Estimates, from a fitted model

For each compound: ML-estimated band gap [eV]; ML-estimated linear thermal expansion coefficient [10⁻⁶/K]
Zn2PSbSe5 (P21, No. 4) 1.82 14
ZnSc2O6 4.61 10
Li0.9Cu1.1ZnSnS4 1.78 10
Zn3As1.85P0.15 0.98 14
Ga5Cd4RbTe12 1.60 12
Hf0.97Ta0.03Se2 1.13 13
TlHg3As0.6P1.4Cl3 2.05 23
Pt0.776Te0.194S2 1.00 11
Fe2Y2Eu2TeO11 2.34 7.9
NaGd0.9Pr0.1ZnTe3 1.71 20
PH2Cl3O11 6.72 43
Nd0.78Y1.22O3 5.12 9
PIrSb (F-43m, No. 216) 0.89 6.8
Rb2SSeZn 3.36 25
SrZrS1.5Se1.5 1.58 13
Sc2HgS4 1.68 8